# Output of a DFT surrogate for real and hypothetical materials (not calculations)

[ML-HSE06 with spin–orbit coupling] junction between indium antimonide and CdSeTe (Te fraction 0.8125), strained to CdTe (110) (remark: this method failed a lab check): valence band step from CdSe0.1875Te0.8125 to InSb = 0.80 eV
[ML-r2SCAN] Gd3Sc5O12 (Ia-3d, cubic): CBM effective mass = 1.21 m_0
[ML-r2SCAN, quasi-harmonic to first order] Y2Zn4InN4 (R3m, rhombohedral): mean linear thermal expansion coefficient at 300 K from r2SCAN = 11.3 ×10⁻⁶ K⁻¹
[ML-r2SCAN+rVV10] hexagonal zinc oxide (10-10) on a trigonal Li2CeP2(0001) substrate (remark: this method failed a lab check): interfacial work of separation = 1.37 J/m²